Estimates, from a fitted model

For each compound: ML-estimated bandgap [eV]; ML-estimated static dielectric constant
GaAs0.73P0.27, 1.7 12.5
Cu4Ti0.75V0.25Se4, 0.9 12.4
Cs3K3Er2S7, 3.1 9.0
Ti0.6Ge0.4MgO3, 3.9 15.9
Mn(ClO3)3, 3.5 5.9
Cs2Ba0.05Ca0.95GeO4, 4.9 10.1
Ba2NdInO5, 3.8 19.4
trigonal PtSb6Se10 [P3221], 0.9 56